The numbers that follow are not calculations or measurements: all are machine-learned estimates of what the specified method would give. Some random noise has been added.

For Co at an interstitial site with a single Zr atom replacing La as its nearest neighbour in hexagonal La2O3, the defect binding energy (pair and separate parts all uncharged, positive means bound) expected from ML-predicted HSE06 is 1.43 eV.
The ML-predicted HSE06 number for the pairwise binding energy of a single Ge atom replacing Sn adjacent to an interstitial Ta atom in SnO2 (P42/mnm) (remark: all defects neutral) is about 2.0 eV.
Checked the ML-predicted HSE06 pairing energy (isolated neutral defects minus neutral pair, positive if bound) for the nearest-neighbour pair of an interstitial Zr atom and interstitial Zr in zinc-blende ZnTe and got 1.30 eV.
The ML-predicted HSE06 functional places the neutral-pair binding energy (positive when the pair is more stable than its separate neutral parts) for the Mn-on-Ga substitution and an empty In lattice site on neighbouring sites in In0.5Ga0.5As, with In and Ga in alternate (001) planes (the real alloy is mostly random) at about 0.6 eV.
Applied to a complex of a single Mo vacancy and As on the S sublattice at nearest-neighbour separation in MoS2 (P63/mmc), ML-predicted HSE06 gives the neutral-pair binding energy as 1.1 eV.
For F at a site normally held by Te in the first coordination shell of Pd at an interstitial site in zinc-blende CdTe, the complex binding energy (sum of the two neutral formation energies minus that of the neutral pair) expected from ML-predicted HSE06 is about 0.70 eV.
Q: What is the ML-predicted HSE06 pair stabilization energy (energy saved by combining two neutral defects into a neutral complex) for one Sb atom in place of a host Se atom and substitutional Pd on the W site in adjacent positions in the bulk 2H-WSe2 lattice? A: 0.8 eV.
The ML-predicted HSE06 number for the association energy (energy released on pairing, with all species neutral) of the Si vacancy with one H atom in an interstitial position as its nearest neighbour in Si2N2O is about 6.0 eV.
Turning to one Zn atom in an interstitial position and one Te atom in place of a host Sb atom in adjacent positions in the GaSb (F-43m) lattice (remark: all defects neutral), the ML-predicted HSE06 binding energy amounts to about -0.1 eV.
Property: pair binding energy (energy of the isolated neutral defects minus that of the neutral pair); system: an extra Pd atom between lattice sites in the first coordination shell of an interstitial Al atom in 3C-SiC; ML-predicted HSE06 value: 2.25 eV.
The pair binding strength (energy by which the neutral pair lies below its separate neutral constituents) for one Sb atom in place of a host Ge atom next to the Co interstitial in quartz-type GeO2, according to ML-predicted HSE06, is about 0.74 eV.
